## Al5MgZr4 in P4/mmm
ML-DFT-r2SCAN results
characteristic Debye temperature Θ: 436 K

## Nd2OS2 in #11
ML-DFT-r2SCAN results
characteristic Debye temperature Θ: 295 K

## CaLaMg4 in Pmmm
ML-DFT-r2SCAN results
characteristic Debye temperature Θ: 287 K

## K2MgSiS4 in P42/mcm
ML-r2SCAN+rVV10 results
characteristic Debye temperature Θ: 309 K

## FrHMoO4 in #11
ML-DFT-r2SCAN results
characteristic Debye temperature Θ: 166 K

## ZrMgAg in #189
ML-DFT-r2SCAN results
characteristic Debye temperature Θ: 277 K

## GeAgZn5 in P4/mmm
ML-DFT-r2SCAN results
characteristic Debye temperature Θ: 244 K

## OsPt3 in #59
ML-DFT-r2SCAN results
characteristic Debye temperature Θ: 280 K

## Li5YbSi4Pt3Au in #6
ML-DFT-r2SCAN results
characteristic Debye temperature Θ: 330 K

## Ba9Sr2Pt3Au3 in #21
ML-DFT-r2SCAN results
characteristic Debye temperature Θ: 121 K

## Ba2Pd5Mn5 in #38
ML-DFT-r2SCAN results
characteristic Debye temperature Θ: 243 K

## CaNi5Hg4 in #189
ML-DFT-r2SCAN results
characteristic Debye temperature Θ: 219 K

## Dy4Mg3Ge2Rh2O17 in #14
ML-DFT-r2SCAN results
characteristic Debye temperature Θ: 538 K

## C12H18Zn3N12O2S4 in #2
ML-r2SCAN+rVV10 results
characteristic Debye temperature Θ: 293 K

## Ta2V5Te2W3Se16 in #176
ML-DFT-r2SCAN results
characteristic Debye temperature Θ: 242 K

## Hg3MnO2F6 in #164
ML-r2SCAN+U results
characteristic Debye temperature Θ: 181 K

## Sr3La3Y2Au3 in #186
ML-DFT-r2SCAN results
characteristic Debye temperature Θ: 146 K

## Ta2Mn in #139
ML-DFT-r2SCAN results
characteristic Debye temperature Θ: 361 K

## ZrZn4Sn4BiRu2 in #6
ML-DFT-r2SCAN results
characteristic Debye temperature Θ: 267 K

## Sc4Zn2AuIn in R-3m
ML-DFT-r2SCAN results
characteristic Debye temperature Θ: 313 K

## Hg8Pb in #139
ML-DFT-r2SCAN results
characteristic Debye temperature Θ: 102 K

## TiWO4 in #63
ML-r2SCAN+rVV10 results
characteristic Debye temperature Θ: 516 K

## WMn2 in P63/mmc
ML-DFT-r2SCAN results
characteristic Debye temperature Θ: 445 K

## Li4Eu2ZnSn8 in C2/m
ML-DFT-r2SCAN results
characteristic Debye temperature Θ: 238 K

## Sr3Ca2 in #63
ML-DFT-r2SCAN results
characteristic Debye temperature Θ: 152 K

## VRuRhAl in F-43m
ML-DFT-r2SCAN results
characteristic Debye temperature Θ: 474 K

## YTaZn2AgIrAu in I-4m2
ML-DFT-r2SCAN results
characteristic Debye temperature Θ: 248 K

## NiRh14 in Pmmm
ML-DFT-r2SCAN results
characteristic Debye temperature Θ: 482 K

## Lu2Fe18Sb6Pt in P4/mmm
ML-DFT-r2SCAN results
characteristic Debye temperature Θ: 282 K

## La3IrC4 in #12
ML-DFT-r2SCAN results
characteristic Debye temperature Θ: 265 K

## CdGaAsS in #160
ML-DFT-r2SCAN results
characteristic Debye temperature Θ: 289 K

## AgMgGa5 in P4/mmm
ML-DFT-r2SCAN results
characteristic Debye temperature Θ: 165 K